Within ML-r²SCAN+rVV10, double-layer Cu2I(OH)3 (remark: this method failed a lab check) is found to have a work of separation W_sep of 0.606 J m⁻².

Within ML-r2SCAN, a neutral S vacancy in NiZr3S6 (space group R3) (S-rich) is found to have a defect formation enthalpy ΔHf of 3.65 eV.

Within ML-r²SCAN, quasi-harmonic to first order, ordered Sr0.5Ca0.5Al0.5In0.5Ag (space group I-4m2, tetragonal) is found to have a r2SCAN-calculated average linear thermal expansivity at T = 300 K of 18.1 10⁻⁶/K.

Within ML-GW (G₀W₀@r²SCAN), AgOF (space group P-1, triclinic) is found to have a predicted E_gap of 2.23 eV.